1. amorphous La<sub>0.56</sub>Ta<sub>0.23</sub>Si<sub>0.21</sub>O<sub>1.835</sub>: an ML model of a learned potential volumetric mass density 5.99 g/cm³
2. amorphous Sb92Ti8 oxynitride with 26% N: an ML model of a learned potential volumetric mass density 5.09 g/cm³
3. amorphous Si92Mg8 oxynitride with 15% N: an ML model of a learned potential volumetric mass density 2.40 g/cm³
4. amorphous Sr<sub>0.4</sub>Si<sub>0.33</sub>Al<sub>0.27</sub>O<sub>1.465</sub>: an ML model of a learned potential volumetric mass density 3.41 g/cm³
5. amorphous S83La17 oxynitride with 20% N: an ML model of a learned potential volumetric mass density 3.54 g/cm³
6. amorphous Ga<sub>7</sub>Ge<sub>27</sub>Te<sub>66</sub>: an ML model of a learned potential volumetric mass density 5.30 g/cm³
7. amorphous TaSiYO<sub>x</sub>N<sub>y</sub> (Ta:Si:Y = 45:35:20, O:N = 91:9): an ML model of a learned potential volumetric mass density 5.41 g/cm³
8. amorphous As47Mg37Pd16 oxynitride with 21% N: an ML model of a learned potential volumetric mass density 3.81 g/cm³
9. amorphous As<sub>47</sub>Si<sub>53</sub>: an ML model of a learned potential volumetric mass density 3.83 g/cm³
10. amorphous Ge<sub>28</sub>Sb<sub>14</sub>Se<sub>20</sub>Te<sub>38</sub>: an ML model of a learned potential volumetric mass density 5.29 g/cm³
11. amorphous Ge18Si8Se74: an ML model of a learned potential volumetric mass density 3.68 g/cm³
12. amorphous Si<sub>0.65</sub>Y<sub>0.3</sub>La<sub>0.05</sub>O<sub>1.825</sub>: an ML model of a learned potential volumetric mass density 3.36 g/cm³